Predictions of a model fitted to DFT for real and hypothetical materials

With ML-r²SCAN+rVV10, we obtain for NbN(100)/ML PdS2 an unrelaxed work of adhesion of 2.51 J/m².
With ML-r²SCAN+rVV10, we obtain for Cu(100)/ML α-In2Se3 (tetrahedral In down) an unrelaxed work of adhesion of 0.85 J/m².
With ML-r²SCAN+rVV10, we obtain for WSi2(110)/ML PtTe2 an unrelaxed work of adhesion of 1.37 J/m².
Calculations on PtTe2/ML h-BN with ML-r²SCAN+rVV10 yield an unrelaxed work of adhesion of 0.25 J/m².
Calculations on Al(110)/ML HfSe2 with ML-r²SCAN+rVV10 yield an unrelaxed work of adhesion of 0.64 J/m².
Calculations on RhTe2/ML GeS with ML-r²SCAN+rVV10 yield an unrelaxed work of adhesion of 0.35 J/m².
With ML-r²SCAN+rVV10, we obtain for monolayer SnO on Ta(111) an unrelaxed work of adhesion of 2.27 J/m².
With ML-r²SCAN+rVV10, we obtain for monolayer SnS on In(101) an unrelaxed work of adhesion of 0.50 J/m².
With ML-r²SCAN+rVV10, we obtain for RhTe2/ML MoSe2 an unrelaxed work of adhesion of 0.33 J/m².
Calculations on monolayer BiOCl on W(110) with ML-r²SCAN+rVV10 yield an unrelaxed work of adhesion of 0.63 J/m².
Calculations on monolayer WSSe (S side down) on HfTe2 with ML-r²SCAN+rVV10 yield an unrelaxed work of adhesion of 0.26 J/m².
Calculations on Ru(10-11)/ML MoS2 with ML-r²SCAN+rVV10 yield an unrelaxed work of adhesion of 1.86 J/m².
Calculations on Sb(0001)/ML InSe with ML-r²SCAN+rVV10 yield an unrelaxed work of adhesion of 0.23 J/m².
Calculations on Td-WTe2/ML MoSSe (Se side down) with ML-r²SCAN+rVV10 yield an unrelaxed work of adhesion of 0.26 J/m².
With ML-r²SCAN+rVV10, we obtain for TaC(100)/ML ZrNCl an unrelaxed work of adhesion of 0.70 J/m².
Calculations on monolayer BiOCl on TiC(100) with ML-r²SCAN+rVV10 yield an unrelaxed work of adhesion of 0.33 J/m².